Hi all, just a reminder that the ML-estimated thermal conductivity k of Cd0.14Hg0.86Se is 0.75 W/(m K).